Properties predicted by machine learning:

We ran ML-r2SCAN+rVV10 on RbNaPaHgBr9 (space group P21) and found that its electron effective mass m* is 29 m0.

We ran ML-RPBE on a (102)-oriented La3Th10Cd2As7Se7 surface (space group Pnma) and found that its carbon adsorption energy calculated with the RPBE functional is 2.29 eV.

When a dilute Nb impurity in scandium (Sc) (space group Im-3m) is calculated with ML-r²SCAN, the dissolution energy from the elemental solute is 0.67 eV.

When the H_i defect in BaCu2O2 (space group I41/amd) is calculated with ML-r2SCAN with HSE06 band edges (remark: further charges may be stable), the (0/+1) charge transition level above the VBM is 1.79 eV.

When the (310) surface plane of lithium indium diselenide (LiInSe2) (space group I41/amd) (from the bulk band edges) is calculated with ML-r²SCAN, the E_vac − E_VBM is 5.58 eV.

When the Va_F⁰ defect in CrSnF6 (space group I4/mmm) (F-rich conditions) is calculated with ML-r2SCAN+U, the E_form is 4.51 eV.

When a (111)-oriented double perovskite barium nickel tungstate surface (from the bulk band edges) is calculated with ML-r²SCAN, the E_vac − E_VBM is 4.72 eV.

We ran ML-r2SCAN with HSE06's shift on Al41.1La3.6O32.1N23.2 glass (remark: a learned potential made the glass; this method failed a lab check) and found that its estimated Tauc optical gap is 4.59 eV.